About these data: all values are estimated by a machine-learned model of the named method and are neither calculated nor measured. Some random noise has been added.

With the estimated r2SCAN+rVV10 functional, the work of adhesion (energy per area to part the interface into relaxed surfaces, leaving the impurity where the energy is lower) for the W(110)-on-Si-terminated CoSi(111) (FeSi type) interface carrying 8.0 atoms of sulfur per square nanometre (remark: this method has passed no lab check, and failed one on pairs that react) works out to about 1.9 J/m2.
Within the estimated r2SCAN approximation, the work of separation for Cr(110) on Pb-terminated PbTiO3(100) (tetragonal perovskite type) with oxygen at 4.1 atoms per nm² where the two meet (remark: not checked against measurements) takes the value 0.7 J/m2.
Here the interfacial work of separation for the interface between Tl(0001) and MgF2(101) (rutile type) containing hydrogen at 7.9 atoms per nm² (remark: this method failed a lab check: a work of adhesion's change between two substrates) is given by estimated r2SCAN+rVV10 as 0.4 J/m2.
The estimated r2SCAN interfacial work of separation for Os(0001)/B-terminated TiB2(0001) (aluminium diboride type) with nitrogen impurities at 5.4e14 cm⁻² between film and substrate (remark: not checked against measurements) is 2.19 J/m2.
At the estimated r2SCAN level, the relaxed work of separation (impurity left on the energetically preferred surface) for Mo(110) on N-terminated Ta2N(11-21) (ε-Fe2N type) with 2.9e14 carbon atoms per square centimetre between them (remark: not checked against measurements) is 3.5 J/m2.
Based on estimated r2SCAN, the relaxed work of adhesion for Au(111) on VB(101) (CrB type) with fluorine at an areal density of 13.3 nm^-2 trapped beneath the film (remark: not checked against measurements) is estimated at 0.1 J/m2.
Result for Be(0001) bonded to MgF2(101) (rutile type) with sulfur at a coverage of 1/4 ML in between (remark: not checked against measurements), estimated r2SCAN level, work of separation (relaxed, with the impurity staying on whichever surface gives the lower energy): about 0.16 J/m2.
Estimated r2SCAN+rVV10 | Au(111) on BaO-terminated BaZrO3(001) (cubic perovskite type) with boron at 0.46 monolayer coverage trapped beneath the film (remark: this method failed a lab check: a work of adhesion's change between two substrates) | relaxed work of separation (impurity left on the energetically preferred surface) | 2.0 J/m2
For Co(0001) bonded to Al-terminated V2AlC(0001) (211 MAX type) with chlorine at 3/4 monolayer coverage in between (remark: not checked against measurements), we find the estimated r2SCAN work of separation (relaxed separated slabs minus the joined interface, per unit area, with the impurity on its preferred side) to be 1.8 J/m2.
We report the estimated r2SCAN+rVV10 relaxed work of separation (impurity left on the energetically preferred surface) for Ga(010) bonded to WSi-terminated W5Si3(110) (W5Si3 type) with sulfur at 1.14 monolayer coverage in between (remark: this method has passed no lab check, and failed one on pairs that react) as 0.8 J/m2.
With exchange and correlation described by estimated r2SCAN+rVV10, the relaxed work of separation for a film of Pt(001) on SrMoO4(112) (scheelite type) with 4.6 atoms of sulfur per square nanometre at the interface (remark: this method failed a lab check: a work of adhesion's change between two substrates) is 0.4 J/m2.
The estimated r2SCAN+rVV10 work of separation (relaxed, with the impurity staying on whichever surface gives the lower energy) for a layer of Nb(110) on a substrate of Ta-terminated TaN(0001) (tungsten carbide structure) with oxygen at 12.4 atoms per nm² sandwiched between them (remark: this method has passed no lab check, and failed one on pairs that react) is 1.8 J/m2.
Within estimated r2SCAN+rVV10, the work of separation after relaxation for an overlayer of Sb(0001) on NiGe(011) (MnP type) with 4.9 atoms/nm² of carbon at the buried interface (remark: this method has passed no lab check, and failed one on pairs that react) comes to 0.7 J/m2.
Question: For a film of Cu(111) on Al-terminated Nb2AlC(0001) (211 MAX type) with 10.7 atoms of fluorine per square nanometre at the interface (remark: this method has passed no lab check, and failed one on pairs that react), what is the relaxed film-substrate work of separation in estimated r2SCAN+rVV10? Answer: about 0.7 J/m2.
Estimated r2SCAN interfacial work of separation for an interface holding 4.1 atoms of carbon per square nanometre between Ag(111) and HfSi(111) (FeB type) (remark: not checked against measurements): about 1.5 J/m2.
When an interface holding silicon at an areal density of 2.5 nm^-2 between Ga(010) and WSi2(101) (molybdenum disilicide type) (remark: not checked against measurements) is treated with estimated r2SCAN, the impurity-modified work of separation is about 1.87 J/m2.
Density functional theory with estimated r2SCAN+rVV10 puts the interfacial work of separation (both surfaces relaxed, impurity retained by the one that binds it more strongly) for La(111) bonded to B-terminated ZrB2(0001) (aluminium diboride type) with 3.8e14 atoms/cm² of sulfur in between (remark: this method has passed no lab check, and failed one on pairs that react) at 4.4 J/m2.
Question: For the Sn(100)/TiSi(210) (FeB type) stack with an amount of oxygen equivalent to 0.88 ML between the layers (remark: not checked against measurements), what is the work of separation (relaxed, with the impurity staying on whichever surface gives the lower energy) in estimated r2SCAN? Answer: 0.2 J/m2.
